Machine-learning estimates, not calculations

## diamond (carbon), Al_C-Sb_C associate
estimated DFT-HSE06 results
remark: shallow levels aren't counted
transition level above valence band (+2/+1): 1.48 eV